Surrogate-model predictions for real and hypothetical materials (not first-principles results).

We ran ML-DFT (r2SCAN) on monoclinic CuTi$_3$O$_7$ (No. 11) and found that its mean electron effective mass is 6.1 electron masses.
We ran ML-r2SCAN+rVV10 on triclinic C$_{12}$H$_{12}$I$_3$P$_2$Sb (No. 2) and found that its mean electron effective mass is 2.35 electron masses.
When In0.75Ga0.25As/In0.375Al0.625As0.4375Sb0.5625 on InP(001) is calculated with ML-HSE06 + SOC (remark: this method failed a lab check), the hole barrier from the first layer into the second is -0.29 eV.
We ran ML-DFT (r2SCAN) on rhombohedral Sn$_2$AgP (No. 166) and found that its predicted band gap is 0.00 eV.
When the (001) tetragonal BiGaCo$_2$Zr$_2$ surface (No. 122) (from the bulk band edges) is calculated with ML-DFT (r2SCAN), the ionization potential is 4.21 eV.
When amorphous Ga$_{28}$Sb$_{24}$Se$_{48}$ is calculated with ML-r2SCAN+rVV10 (remark: a learned potential made the glass), the density is 5.16 g/cm³.
When Nb on Ti's site in Sr3Ti2O7 (I4/mmm) (in the growth that favours it most) is calculated with ML-r2SCAN with HSE06 band edges (remark: further charges may be stable), the formation energy with Fermi level in mid gap is -1.05 eV.
When the (111) surface of AgCu6 (Cmmm) is calculated with ML-DFT (r2SCAN), the work function is 4.65 eV.